Estimates for ideal, clean interfaces

compound  functional  remark  work of separation [J/m²]
P-43m Cu3NbSe4(110) on Fd-3m Ge(110)  ML-predicted r2SCAN+rVV10  -  0.99
orthorhombic Pd2B(110) on top of cubic NbO(100)  ML-predicted r2SCAN+rVV10  -  3.14
I-4 Zr3Te(110) on P63/mmc ZrNi3(10-10)  ML-predicted r2SCAN+rVV10  -  4.35
cubic Ca(111) on top of orthorhombic MoP2(010)  ML-predicted r2SCAN+rVV10  -  2.31
Sc(0001) on B-ended YB2(0001) (aluminium diboride structure)  ML-predicted r2SCAN+rVV10  this method has passed no lab check, and failed one on pairs that react  7.22
Cu(111)/BaWO4(001) (scheelite structure) interface  ML-predicted r2SCAN+rVV10  this method failed a lab check: a work of adhesion's change between two substrates  0.58
F-43m TiCoSb(110) on Fm-3m K2PdCl6(110)  ML-predicted r2SCAN+rVV10  -  1.9
Pu2C3-type Y2C3(100) on top of tetragonal ZnSnAs2(100)  ML-predicted r2SCAN+rVV10  this method failed a lab check: work of separation  1.75
bcc Cr(110) on top of tetragonal KGa3(112)  ML-predicted r2SCAN+rVV10  this method failed a lab check: work of separation  2.27
F-43m AlP(110) on I-42d AgInSe2(101)  ML-predicted r2SCAN+rVV10  -  0.62
cubic LaH2(111) on top of rhombohedral RbErS2(0001)  ML-predicted r2SCAN+rVV10  this method failed a lab check: work of separation  0.2
tetragonal MgF2(101) on top of orthorhombic PbBr2(001)  ML-predicted r2SCAN+rVV10  -  0.35
cubic Cu3NbSe4(110) on top of orthorhombic CaZrO3(001)  ML-predicted r2SCAN+rVV10  -  0.88
fcc Ni(111) on top of orthorhombic PdP2O6(010)  ML-predicted r2SCAN+rVV10  this method failed a lab check: work of separation  0.92
Pm-3m BaMoO3(111) on Im-3m Li(111)  ML-predicted r2SCAN+rVV10  -  1.71
P312 SrGeTeO6(11-20) on R-3c NdAlO3(0001)  ML-predicted r2SCAN+rVV10  -  2.06
cubic LaMg(100) on top of orthorhombic RuB2(001)  ML-predicted r2SCAN+rVV10  -  3.19
P213 CoSi(100) on Pm-3m SrMg(110)  ML-predicted r2SCAN+rVV10  -  2.2
P4/nmm BiOF(001) on C2/c CaGa4O7(110)  ML-predicted r2SCAN+rVV10  -  1.15
monoclinic NbAs2(20-1) on top of Chevrel-phase Mo3Te4(11-20)  ML-predicted r2SCAN+rVV10  -  0.62
Pt(001) on Y2SiO5(−111) (X2 oxyorthosilicate structure)  ML-predicted r2SCAN+rVV10  this method failed a lab check: a work of adhesion's change between two substrates  1.56
K(110)/Zr-ended ZrB2(0001) (aluminium diboride structure) interface  ML-predicted r2SCAN+rVV10  this method has passed no lab check, and failed one on pairs that react  1.3
P42/mnm ZnF2(110) on F-43m SiC(110)  ML-predicted r2SCAN+rVV10  -  2.43
Fm-3m BaS(100) on Fm-3m K2Se(111)  ML-predicted r2SCAN+rVV10  -  0.38
C15 HfMo2(100) on top of orthorhombic SiS2(010)  ML-predicted r2SCAN+rVV10  this method failed a lab check: work of separation  2.86
Pnma IrSi(010) on P63/mmc La(0001)  ML-predicted r2SCAN+rVV10  -  3.62
Cmcm CsCuO(110) on R-3 ZnTiO3(0001)  ML-predicted r2SCAN+rVV10  -  0.48
P42/mnm Bi2MgO6(100) on P63/mmc BaNiO3(11-20)  ML-predicted r2SCAN+rVV10  -  1.38
trigonal NiTe2(0001) on top of rhombohedral RbErS2(0001)  ML-predicted r2SCAN+rVV10  this method failed a lab check: work of separation  0.32
Ni(111)/Ta3N5(110) (pseudobrookite structure) interface  ML-predicted r2SCAN+rVV10  this method failed its lab check  2.25
hexagonal Sm(0001) on top of cubic TaN(100)  ML-predicted r2SCAN+rVV10  -  2.5
P4/mmm FePt(001) on Pm-3m TmIn3(110)  ML-predicted r2SCAN+rVV10  -  2.97